Estimates, from a fitted model

Table. ML-estimated band gap [eV].
strontium holmium nickel oxide (SrHo2NiO5): 2.6
Sr2SmTaO6: 4.4
nickel palladium chromium selenide (Ni0.2Pd0.8Cr2Se4): 0.56
EuMnSeO: 1.8
tetragonal CuInS0.2Se1.8 (I-42d, no. 122): 1.0
potassium zirconium sulfide (K4Zr3S14): 2.5
BrNPt2: 1.0
erbium lutetium vanadium oxide (Er0.54Lu0.46VO4): 3.6